## Cs6Zr2Sn3Hg3Se17 (I222)
ML-HSE06 results
predicted electronic band gap: 2.40 eV

## Al2HgO4 (Pbam)
ML-HSE06 results
predicted electronic band gap: 2.67 eV

## Na3AgZr2Se6 (C2/m)
ML-HSE06 results
predicted electronic band gap: 1.61 eV

## TaPt6Cu (Cm)
ML-HSE06 results
predicted electronic band gap: 0.00 eV

## ordered Ga0.5In0.5Se0.5S0.5 (I212121)
ML-GW (G₀W₀@r²SCAN) results
predicted electronic band gap: 1.98 eV

## InSbSe3 (P3m1)
ML-GW (G₀W₀@HSE06) results
predicted electronic band gap: 0.85 eV

## Sb2NiOsO8 (P-1)
ML-HSE06 results
predicted electronic band gap: 1.51 eV

## ordered Na2Mg7Sn0.5Ge1.5As8 (P-4m2)
ML-HSE06 results
predicted electronic band gap: 0.74 eV

## Sr2LaMn3O9 (C2/c)
ML-HSE06 results
predicted electronic band gap: 0.00 eV

## K3ScF6 (P-3c1)
ML-HSE06 results
predicted electronic band gap: 9.10 eV

## Na8Y3Sc3Bi2O16 (Cm)
ML-GW (G₀W₀@r²SCAN) results
predicted electronic band gap: 4.04 eV

## Tl2SrTaNb5Cl18 (P1)
ML-HSE06 results
predicted electronic band gap: 1.54 eV

## TaW3B4 (Imm2)
ML-HSE06 results
predicted electronic band gap: 0.00 eV

## ZnAlSbTe (Cc)
ML-HSEsol results
predicted electronic band gap: 2.03 eV

## AgSi7 (P-43m)
ML-GW (G₀W₀@r²SCAN) results
predicted electronic band gap: 0.55 eV

## magnesium diarsenate (C2/m)
ML-GW (G₀W₀@r²SCAN) results
predicted electronic band gap: 6.86 eV